interface between Pd2Si and 6H-SiC (0001) by ML-r2SCAN with HSE06 band edges (remark: this method failed a lab check) → hole barrier 1.51 eV
interface between PdGa and ZnSe (001) by ML-r2SCAN with HSE06 band edges (remark: this method failed a lab check) → hole barrier 1.15 eV
interface between ScGa and c-BN (110) by ML-r2SCAN with HSE06 band edges (remark: this method failed a lab check) → hole barrier 2.85 eV
interface between RhGa and β-Ga2O3 (-201) by ML-r2SCAN with HSE06 band edges (remark: this method failed a lab check) → hole barrier 3.65 eV
interface between NbCr2 and GaSb (110) by ML-r2SCAN with HSE06 band edges (remark: this method failed a lab check) → hole barrier 0.28 eV
interface between NbPt2 and AlAs (001) by ML-r2SCAN with HSE06 band edges (remark: this method failed a lab check) → hole barrier 1.07 eV
interface between LaC2 and CdZnTe2 (001) by ML-r2SCAN with HSE06 band edges (remark: this method failed a lab check) → hole barrier 1.34 eV
interface between HfW2 and BAs (001) by ML-r2SCAN with HSE06 band edges (remark: this method failed a lab check) → hole barrier 0.73 eV
interface between TaB and InAs (100) by ML-r2SCAN with HSE06 band edges (remark: this method failed a lab check) → hole barrier 0.57 eV
interface between Y5Sn3 and α-Ga2O3 (11-20) by ML-r2SCAN with HSE06 band edges (remark: this method failed a lab check) → hole barrier 4.32 eV
interface between NbZn3 and Ge (110) by ML-r2SCAN with HSE06 band edges (remark: this method failed a lab check) → hole barrier 0.11 eV
interface between Nb3Ir and ZnO (0001) by ML-r2SCAN with HSE06 band edges (remark: this method failed a lab check) → hole barrier 3.10 eV
interface between Rh2Ge and AlGaSb2 (110) by ML-r2SCAN with HSE06 band edges (remark: this method failed a lab check) → hole barrier 0.36 eV
Pd on 3C-SiC(001) by ML-r2SCAN with HSE06 band edges (remark: this method failed a lab check) → hole barrier 1.53 eV
interface between NbAu2 and 4H-SiC (0001) by ML-r2SCAN with HSE06 band edges (remark: this method failed a lab check) → hole barrier 1.76 eV
interface between Hf5Ge3 and ZnS (001) by ML-r2SCAN with HSE06 band edges (remark: this method failed a lab check) → hole barrier 2.33 eV
interface between Ta and β-Ga2O3 (100) by ML-r2SCAN with HSE06 band edges (remark: this method failed a lab check) → hole barrier 4.02 eV
interface between Nb2AlC and ZnS (110) by ML-r2SCAN with HSE06 band edges (remark: this method failed a lab check) → hole barrier 2.26 eV
interface between TiGa3 and diamond (110) by ML-r2SCAN with HSE06 band edges (remark: this method failed a lab check) → hole barrier 1.02 eV
interface between CoSi and ZnO (10-10) by ML-r2SCAN with HSE06 band edges (remark: this method failed a lab check) → hole barrier 2.67 eV
interface between Ni5Ga3 and 6H-SiC (0001) by ML-r2SCAN with HSE06 band edges (remark: this method failed a lab check) → hole barrier 1.72 eV
interface between Zr and 3C-SiC (110) by ML-r2SCAN with HSE06 band edges (remark: this method failed a lab check) → hole barrier 1.76 eV
interface between Y2In and CdZnTe2 (001) by ML-r2SCAN with HSE06 band edges (remark: this method failed a lab check) → hole barrier 1.19 eV
BaSi6 on O-terminated diamond(111) by ML-r2SCAN with HSE06 band edges (remark: this method failed a lab check) → hole barrier 1.91 eV